amorphous Ti31Al30Mg21Hf18 oxide
functional: ML-r2SCAN+rVV10
remark: a learned potential made the glass
per-atom formation energy: -3.32 eV/atom